* GaAs0.4375Sb0.5625/In0.5625Al0.4375As on GaAs(001): ML-HSE06 + spin-orbit coupling (remark: this method failed a lab check) conduction-band edge of In<sub>0.5625</sub>Al<sub>0.4375</sub>As above that of GaAs<sub>0.4375</sub>Sb<sub>0.5625</sub> -0.17 eV
* Ni(111) on Ta2O5(110) (B-type pentoxide structure): ML-r2SCAN+rVV10 with HSE06 band edges electron barrier height 1.87 eV
* non-crystalline SiO<sub>2</sub>-Al<sub>2</sub>O<sub>3</sub>-TiO<sub>2</sub> (22 mol% Al<sub>2</sub>O<sub>3</sub> and 13.4 mol% TiO<sub>2</sub>, balance SiO<sub>2</sub>): an ML model of a learned potential mass density (ρ) 2.46 g/cm³
* orthorhombic RbNbO<sub>3</sub> in #38, (001) facet: ML-r2SCAN meta-GGA E<sub>surf</sub> 0.60 J/m2